Zn(0001)–1L Bi₂Te₃ interface by ML-r2SCAN+rVV10 with HSE06 band edges (remark: this method failed a lab check) -> electron barrier -0.67 eV
Cu(111)–1L ZrS₂ interface by ML-r2SCAN+rVV10 with HSE06 band edges (remark: this method failed a lab check) -> electron barrier 0.33 eV
RhTe₂–1L MoSSe (S side down) interface by ML-r2SCAN+rVV10 with HSE06 band edges (remark: this method failed a lab check) -> electron barrier 0.59 eV
Rh(110)–1L Sb₂Te₃ interface by ML-r2SCAN+rVV10 with HSE06 band edges (remark: this method failed a lab check) -> electron barrier -0.08 eV
Ta(100)–1L SnSe₂ interface by ML-r2SCAN+rVV10 with HSE06 band edges (remark: this method failed a lab check) -> electron barrier 0.31 eV
TiSe₂–1L MoTe₂ interface by ML-r2SCAN+rVV10 with HSE06 band edges (remark: this method failed a lab check) -> electron barrier 1.38 eV
TaS₂–1L PtS₂ interface by ML-r2SCAN+rVV10 with HSE06 band edges (remark: this method failed a lab check) -> electron barrier 1.71 eV
Td-MoTe₂–1L Sb₂Te₃ interface by ML-r2SCAN+rVV10 with HSE06 band edges (remark: this method failed a lab check) -> electron barrier 0.32 eV
TaN(100)–1L WSSe (S side down) interface by ML-r2SCAN+rVV10 with HSE06 band edges (remark: this method failed a lab check) -> electron barrier 0.42 eV
monolayer WSe2 on 1T-TaSe2 by ML-r2SCAN+rVV10 with HSE06 band edges (remark: this method failed a lab check) -> electron barrier 1.43 eV
Ag(111)–1L WS₂ interface by ML-r2SCAN+rVV10 with HSE06 band edges (remark: this method failed a lab check) -> electron barrier 0.42 eV
NiAl(110)–1L Sb₂Te₃ interface by ML-r2SCAN+rVV10 with HSE06 band edges (remark: this method failed a lab check) -> electron barrier -0.26 eV
monolayer phosphorene on NiAl(110) by ML-r2SCAN+rVV10 with HSE06 band edges (remark: this method failed a lab check) -> electron barrier 0.46 eV
In(101)–1L PtTe₂ interface by ML-r2SCAN+rVV10 with HSE06 band edges (remark: this method failed a lab check) -> electron barrier 0.60 eV
Pt₃Sn(111)–1L ZrS₂ interface by ML-r2SCAN+rVV10 with HSE06 band edges (remark: this method failed a lab check) -> electron barrier 0.47 eV
monolayer PdSe2 on In(101) by ML-r2SCAN+rVV10 with HSE06 band edges (remark: this method failed a lab check) -> electron barrier 0.61 eV
monolayer MoSSe (S side down) on Cu3Au(111) by ML-r2SCAN+rVV10 with HSE06 band edges (remark: this method failed a lab check) -> electron barrier 0.39 eV
VTe₂–1L WSSe (Se side down) interface by ML-r2SCAN+rVV10 with HSE06 band edges (remark: this method failed a lab check) -> electron barrier 1.49 eV
As(0001)–1L ZrS₂ interface by ML-r2SCAN+rVV10 with HSE06 band edges (remark: this method failed a lab check) -> electron barrier 0.26 eV
CoSi₂(111)–1L WSi₂N₄ interface by ML-r2SCAN+rVV10 with HSE06 band edges (remark: this method failed a lab check) -> electron barrier 1.93 eV
Pb(110)–1L SnS₂ interface by ML-r2SCAN+rVV10 with HSE06 band edges (remark: this method failed a lab check) -> electron barrier 0.16 eV
Au(100)–1L BiOBr interface by ML-r2SCAN+rVV10 with HSE06 band edges (remark: this method failed a lab check) -> electron barrier -0.20 eV
AuIn₂(111)–1L HfSe₂ interface by ML-r2SCAN+rVV10 with HSE06 band edges (remark: this method failed a lab check) -> electron barrier 0.21 eV
Re(10-10)–1L GeSe interface by ML-r2SCAN+rVV10 with HSE06 band edges (remark: this method failed a lab check) -> electron barrier 0.81 eV